Formula & Space group & Theory & ωp,max [eV] \\
\hline
In₆MoTa & P6̄m2 & ML-r2SCAN & 3.41 \\
OS₂Y₄ & R3̄m & ML-r2SCAN+rVV10 & 2.48 \\
As₇Fe₇HfSbTa₂₈ & P3m1 & ML-r2SCAN & 2.18 \\
AlCu₂Te₆ & C2/m & ML-r2SCAN+rVV10 & 3.73 \\
AgLa₄Pa₃Se₇Zn & I4/mmm & ML-r2SCAN+rVV10 & 2.91 \\
SbBi2 & I4/mmm & ML-r2SCAN+rVV10 & 8.98 \\
Ti4Ge2C2S3O & C2/m & ML-r2SCAN & 4.20 \\
ordered In₉.₅Ga₅.₅Ag₃Sn₅ & P2₁/c & ML-r2SCAN & 5.47 \\
Cu₆Ge₈La₃ & P31m & ML-r2SCAN & 3.53 \\
Cu₅GeTi₆ & Cmmm & ML-r2SCAN & 3.40 \\
Cu₂SnTi & P4/mmm & ML-r2SCAN & 3.04 \\
Ho12Cr2Ga3Fe2Te6As7 & R3m & ML-r2SCAN & 1.61 \\